Surrogate-model predictions for materials that may not exist (not simulated directly):

[ML-r²SCAN] amorphous Al0.62Mg0.23Zn0.15O0.18N0.76 (remark: a learned potential made the glass): low-frequency dielectric constant = 10.7
[ML-r2SCAN+rVV10 with HSE06 band edges] Hf(0001)/TiO2(101) [I4_1/amd] interface (remark: this method failed a lab check): φBn = 0.05 eV
[ML-r²SCAN] Na2Pb [Cmcm]: shear modulus = 10.5 GPa
[ML-r²SCAN] amorphous SiO2/HfO2 with an oxide layer of 50% Ta and 50% Y, at 3.6×10¹⁴ cations/cm² (remark: a learned potential made the glass; this method failed a lab check; the HfO2 is largely crystalline): shift in threshold voltage = -0.194 V
[ML-r²SCAN] Sr2SnGeS4 [P2_1]: shear modulus = 19.9 GPa
[ML-r²SCAN] MgFeCu2Sn2H2S8 [Pmn21], (120) surface, from the bulk band edges: ionization energy = 5.54 eV
[ML-r²SCAN] LaNdTlO6 [P-31c] (remark: without LO-TO splitting): ω_max(Γ) = 633 cm^-1
[ML-r2SCAN+rVV10] PaBe4HSeS5 [C2], temperature: 300: κL (avg., isotopically pure, 300 K, r2SCAN-BTE) = 10.6 W/(m K)
[ML-r2SCAN with HSE06 band edges] Sr3GeO5 [P4/ncc], Ta_Sr defect (remark: further charges may be stable): acceptor level (0/1-) above Ev = 4.26 eV
[ML-r2SCAN+rVV10] Pm-3m ZrRu(110) on F-43m CuCl(110) (remark: this method failed a lab check): interface separation energy = 2.23 J/m2
[ML-r2SCAN+rVV10] Cu2MgSiSe3S [Cm] (remark: without LO-TO splitting): ω_max(Γ) = 459 cm^-1
[ML-r²SCAN] amorphous Hf0.57Ti0.29K0.14O1.07N0.48 (remark: a learned potential made the glass): low-frequency dielectric constant = 21.7
[ML-r2SCAN+rVV10] K2MgBr4 [Cmmm]: conduction-band effective mass = 0.38 m0
[ML-r²SCAN] Lu9MnIn4SiC3 [Pnnm]: estimated VBM–CBM gap = 0.00 eV
[ML-RPBE] TcGa2Sn [Cmce], (001) surface: energy of adsorption of CO (GGA-RPBE) = -1.47 eV
[ML-r²SCAN] Y3Er2Co3 [Cmcm] (remark: 4f levels left out): estimated VBM–CBM gap = 0.00 eV
[ML-r2SCAN+rVV10] BaTe3O8 [P4_2/m], (110) surface: ionization energy = 4.85 eV
[ML-r2SCAN+rVV10] film of CdCN2(11-20) on CuAlSe2(101) (remark: this method failed a lab check): interface separation energy = 0.88 J/m2
[ML-r²SCAN] Zn impurity in Ir at T = 450 K: Gibbs energy of GB segregation = -0.33 eV
[ML-r2SCAN+rVV10] R-3m CdCN2(01-12) on Pna21 LiB3O5(100) (remark: this method failed a lab check): interface separation energy = 0.71 J/m2
[ML-HSE06+SOC] Al0.1875In0.8125As–In0.1875Al0.5Ga0.3125As0.25Sb0.75 heterointerface on GaSb(001) (remark: this method failed a lab check): valence band discontinuity ΔEv (positive if higher in In0.8125Al0.1875As) = -0.33 eV
[ML-r²SCAN] Ti3Si2PRh3 [Pnma], Rh_Ti–Ti_Rh double antisite, charge: 0: energy cost of swapping two nearby atoms = 1.77 eV
[ML-r²SCAN] Sc2GeSi3 [C222_1] (remark: without LO-TO splitting): ω_max(Γ) = 396 cm^-1
[ML-r2SCAN+rVV10] Cu2AgSiSe4 [I-42m]: estimated VBM–CBM gap = 0.00 eV
[ML-r2SCAN+U] Ti3Ta6O14 [P-1]: bulk modulus = 169 GPa
[ML-r2SCAN+rVV10] Ba4Mg3ZnSi4S16 [Ama2], (100) surface, from the bulk band edges: ionization energy = 5.72 eV
[ML-HSE06+SOC] Ga0.1875In0.8125As–Cd0.4375Hg0.5625S heterointerface on In0.375Al0.625As(001) (remark: this method failed a lab check): conduction band discontinuity ΔEc (positive if higher in Hg0.5625Cd0.4375S) = -0.34 eV
[ML-r2SCAN+rVV10 with HSE06 band edges] PtTe/1L-BiOBr junction (remark: this method failed a lab check): φBn = -0.04 eV
[ML-HSE06, on the structure from r2SCAN] BiAu3O6 [P-3m1]: HSE06 electronic dielectric constant = 6.26
[ML-r2SCAN with hybrid band edges] a-Hf0.8Er0.2O1.9 on top of Ge (remark: a learned potential made the glass; this method failed a lab check; 4f levels left out): conduction band discontinuity ΔEc (positive if higher in Hf0.8Er0.2O1.9) = 2.75 eV
[ML-r2SCAN+rVV10] amorphous Ge56Ag28Sb16 (remark: a learned potential made the glass): per-atom formation energy = 0.25 eV atom⁻¹
[ML-r²SCAN] Y7Bi2PtAu [Imm2]: enthalpy of formation = -0.87 eV atom⁻¹